GeO$_{2}$S$_{4}$Si$_{4}$ in No. 119 by ML-r²SCAN -> atomic volume 22.7 Å³ per atom
LaO$_{12}$Ti$_{4}$ in No. 229 by ML-r²SCAN -> atomic volume 11.8 Å³ per atom
CaLa2Sb2 in P4/mbm by ML-r2SCAN+rVV10 -> atomic volume 31.8 Å³ per atom
Ca7SnGe12O32 in Cm by ML-HSE -> atomic volume 11.5 Å³ per atom
Cu$_{2}$K$_{22}$Ni$_{3}$Sb$_{10}$ in No. 164 by ML-r2SCAN+rVV10 -> atomic volume 34.4 Å³ per atom
Au$_{3}$CoHf$_{4}$ in No. 123 by ML-r²SCAN -> atomic volume 18.5 Å³ per atom
Cd$_{11}$IrTe$_{16}$Zn$_{4}$ in No. 121 by ML-r2SCAN+rVV10 -> atomic volume 32.2 Å³ per atom
K2SrCaNb2O8 in P-3m1 by ML-r²SCAN -> atomic volume 17.3 Å³ per atom
Cr$_{5}$Mn$_{2}$O$_{12}$Pa in No. 2 by ML-r2SCAN+U -> atomic volume 10.9 Å³ per atom
AlB$_{8}$Li in No. 31 by ML-r²SCAN -> atomic volume 8.39 Å³ per atom
BaZn4Mg5 in P4/mmm by ML-r²SCAN -> atomic volume 22.1 Å³ per atom
BaOU$_{6}$ in No. 123 by ML-r²SCAN -> atomic volume 22.9 Å³ per atom
Sr3PbRuO6 in R-3c by ML-r²SCAN -> atomic volume 14.9 Å³ per atom
Co$_{3}$Hf$_{2}$Mg$_{2}$Zn$_{5}$ in No. 65 by ML-LDA -> atomic volume 14.5 Å³ per atom
Cd$_{2}$CoSe$_{2}$Sn$_{2}$Te$_{3}$ in No. 160 by ML-r²SCAN -> atomic volume 29.2 Å³ per atom
Fe$_{3}$Lu$_{2}$Mo in No. 166 by ML-r²SCAN -> atomic volume 16.7 Å³ per atom